CaK2MgO8Rb2Ti2 (I-4, no. 82)
functional: ML-r2SCAN shifted to the HSE06 gap
predicted onset above band gap: 0.153 eV

CsAgKCl6 (cesium silver potassium chloride) (C2, no. 5)
functional: ML-r2SCAN+U+rVV10 shifted to the HSE06 gap
predicted onset above band gap: 0.032 eV

CuInZrO3 (copper indium zirconium oxide) (Cm, no. 8)
functional: ML-r2SCAN+rVV10 shifted to the HSE06 gap
predicted onset above band gap: 0.406 eV

H14N2OP14 (P-1, no. 2)
functional: ML-r2SCAN+rVV10 shifted to the HSE06 gap
predicted onset above band gap: 0.105 eV

AmFO (R-3m, no. 166)
functional: ML-r2SCAN shifted to the HSE06 gap + SOC
predicted onset above band gap: 0.046 eV

I4O12RbY (Cc, no. 9)
functional: ML-r2SCAN+rVV10 shifted to the HSE06 gap
predicted onset above band gap: 0.060 eV

ClHoO4W (C2/m, no. 12)
functional: ML-r2SCAN shifted to the HSE06 gap
remark: 4f levels left out
predicted onset above band gap: 0.758 eV

Rb3AcBi2O6 (rubidium actinium bismuth oxide) (P-3m1, no. 164)
functional: ML-r2SCAN shifted to the HSE06 gap + SOC
predicted onset above band gap: 0.132 eV

Ag2Sr3Cl8 (silver strontium chloride) (C2/m, no. 12)
functional: ML-r2SCAN shifted to the HSE06 gap
predicted onset above band gap: 0.231 eV

Na2SrNpF8 (I-4)
functional: ML-r2SCAN shifted to the HSE06 gap
predicted onset above band gap: 0.775 eV

Sr2AuP3 (strontium gold phosphide) (P2_1/c, no. 14)
functional: ML-r2SCAN+rVV10 shifted to the HSE06 gap
predicted onset above band gap: 0.280 eV

CaInPTe (P6_3mc, no. 186)
functional: ML-r2SCAN+rVV10 shifted to the HSE06 gap
predicted onset above band gap: 0.213 eV